Crystal & Symmetry & Case & Functional & Remark & E(+/0) - E_VBM [eV] \\
\hline
K2ZnBiP & P21/m & point defect Al_Zn & ML-r2SCAN+rVV10 with HSE06 band edges & further charges may be stable & 0.80 \\